According to ML-r2SCAN+rVV10, monolayer arsenene on W(110) has an unrelaxed work of separation W_sep of 2.21 J/m².
According to ML-r2SCAN+rVV10, 1L α-In2Se3 (tetrahedral In down) supported on Nb (110) has an unrelaxed work of separation W_sep of 5.50 J/m².
According to ML-r2SCAN+rVV10, 1L BiOBr supported on TaS2 has an unrelaxed work of separation W_sep of 0.23 J/m².
According to ML-r2SCAN+rVV10, 1L BiOBr supported on Ir (100) has an unrelaxed work of separation W_sep of 0.71 J/m².
At the ML-r2SCAN+rVV10 level, monolayer Bi2Se3 on Mg(0001) shows an unrelaxed work of separation W_sep of 2.07 J/m².
According to ML-r2SCAN+rVV10, monolayer antimonene on Tl(10-10) has an unrelaxed work of separation W_sep of 0.44 J/m².
According to ML-r2SCAN+rVV10, 1L SnS supported on Pd (111) has an unrelaxed work of separation W_sep of 2.01 J/m².
According to ML-r2SCAN+rVV10, monolayer phosphorene on Pt3Sn(111) has an unrelaxed work of separation W_sep of 2.09 J/m².
According to ML-r2SCAN+rVV10, 1L MoSi2N4 supported on RuO2 (110) has an unrelaxed work of separation W_sep of 0.39 J/m².
At the ML-r2SCAN+rVV10 level, 1L WSi2N4 supported on TiSe2 shows an unrelaxed work of separation W_sep of 0.29 J/m².
According to ML-r2SCAN+rVV10, 1L MoS2 supported on W (110) has an unrelaxed work of separation W_sep of 1.91 J/m².
According to ML-r2SCAN+rVV10, 1L MoTe2 supported on NbN (100) has an unrelaxed work of separation W_sep of 1.15 J/m².
At the ML-r2SCAN+rVV10 level, 1L SnSe2 supported on Cd (0001) shows an unrelaxed work of separation W_sep of 0.67 J/m².
According to ML-r2SCAN+rVV10, 1L WSe2 supported on TiSe2 has an unrelaxed work of separation W_sep of 0.29 J/m².
At the ML-r2SCAN+rVV10 level, 1L SnS supported on HfSiS shows an unrelaxed work of separation W_sep of 0.35 J/m².
At the ML-r2SCAN+rVV10 level, 1L WSe2 supported on HfTe2 shows an unrelaxed work of separation W_sep of 0.26 J/m².
At the ML-r2SCAN+rVV10 level, 1L WSSe (S side down) supported on TaN (100) shows an unrelaxed work of separation W_sep of 1.47 J/m².
According to ML-r2SCAN+rVV10, 1L Bi2Se3 supported on Cd (10-10) has an unrelaxed work of separation W_sep of 0.45 J/m².
At the ML-r2SCAN+rVV10 level, monolayer PdSe2 on Pd(111) shows an unrelaxed work of separation W_sep of 1.81 J/m².
According to ML-r2SCAN+rVV10, monolayer MoSi2N4 on TiS2 has an unrelaxed work of separation W_sep of 0.29 J/m².
At the ML-r2SCAN+rVV10 level, monolayer PdSe2 on Ru(0001) shows an unrelaxed work of separation W_sep of 3.44 J/m².
At the ML-r2SCAN+rVV10 level, 1L ZrSe3 supported on Pb (111) shows an unrelaxed work of separation W_sep of 0.75 J/m².
At the ML-r2SCAN+rVV10 level, 1L BiOBr supported on TaN (110) shows an unrelaxed work of separation W_sep of 1.57 J/m².
At the ML-r2SCAN+rVV10 level, monolayer MoSe2 on Ti3C2Cl2 shows an unrelaxed work of separation W_sep of 0.28 J/m².
According to ML-r2SCAN+rVV10, monolayer arsenene on Cd(0001) has an unrelaxed work of separation W_sep of 0.44 J/m².
According to ML-r2SCAN+rVV10, 1L antimonene supported on Pd (111) has an unrelaxed work of separation W_sep of 2.09 J/m².
At the ML-r2SCAN+rVV10 level, 1L MoSi2N4 supported on Mo (111) shows an unrelaxed work of separation W_sep of 0.54 J/m².
At the ML-r2SCAN+rVV10 level, monolayer PdS2 on Sb(01-12) shows an unrelaxed work of separation W_sep of 0.36 J/m².
According to ML-r2SCAN+rVV10, 1L GaS supported on TaN (100) has an unrelaxed work of separation W_sep of 2.09 J/m².
At the ML-r2SCAN+rVV10 level, monolayer PtTe2 on Ni(111) shows an unrelaxed work of separation W_sep of 1.68 J/m².
According to ML-r2SCAN+rVV10, monolayer PdS2 on IrO2(110) has an unrelaxed work of separation W_sep of 0.80 J/m².
At the ML-r2SCAN+rVV10 level, monolayer Bi2Te3 on Pt3Sn(111) shows an unrelaxed work of separation W_sep of 1.13 J/m².